Machine-learning estimates, not calculations

crystal  functional  remark  work of separation W_sep [J m⁻²]
BaAg2(011)/Dy(0001) stack  ML-estimated r2SCAN+rVV10  -  1.49
MnSb(10-11)/HfTe2(0001) stack  ML-estimated r2SCAN+rVV10  -  0.7
Ac(111)/Li2CN2(101) stack  ML-estimated r2SCAN+rVV10  this method failed a lab check: work of separation  0.56
TiN(100)/FeGa3(001) stack  ML-estimated r2SCAN+rVV10  this method failed a lab check: work of separation  1.45
Cr(110)/BAs(110) stack  ML-estimated r2SCAN+rVV10  this method failed a lab check: work of separation  2.95
cubic La(111)/cubic C(110) stack  ML-estimated r2SCAN+rVV10  this method failed a lab check: work of separation  3.89
Im-3m V(110) on P42/mnm CrO2(100)  ML-estimated r2SCAN+rVV10  -  4.85
RuB2(210) (ruthenium diboride structure) covered by Ru(0001)  ML-estimated r2SCAN+rVV10  this method has passed no lab check, and failed one on pairs that react  4.26